formula & space group & system & functional & ionization potential [eV] \\
\hline
Ca1 Ge1 Te3 & P2_1/c, #14 & (10-2) surface plane & ML-DFT (r2SCAN) & 5.19 \\
H2SeO3 & P212121 & (011) surface & ML-r²SCAN+rVV10 & 7.44 \\
magnesium vanadium oxide MgV2O6 & P321, #150 & (30-32) surface plane & ML-r²SCAN+rVV10 & 7.87 \\
K4ThO4 & P-1 & (011) surface & ML-DFT (r2SCAN) & 2.40 \\
Sc2Te2S & R-3m & (0001) surface & ML-DFT (r2SCAN) & 5.70 \\
Cs4Mg3Cd4As3P3 & P-42m & (201) surface & ML-r²SCAN+rVV10 & 3.28 \\
Na1 O3 Sb1 & R-3c, #167 & (10-14) surface plane & ML-DFT (r2SCAN) & 6.85 \\
sodium hafnium nitride NaHf2N3 & P-3m1, #164 & (10-13) surface plane & ML-DFT-PBEsol & 4.16 \\
scandium vanadium oxide ScVO4 & I4_1/amd, #141 & (100) surface plane & ML-DFT (r2SCAN) & 7.94 \\
As4 Cd1 In4 Te1 & R3m, #160 & (11-20) surface plane & ML-DFT (r2SCAN) & 5.19 \\
Be3 Hf1 Mg3 Ra1 Se9 & R3m, #160 & (11-20) surface plane & ML-r²SCAN+rVV10 & 5.54 \\
Cl6 Ge2 Zn1 & P-31m, #162 & (2-1-12) surface plane & ML-r²SCAN+rVV10 & 6.81 \\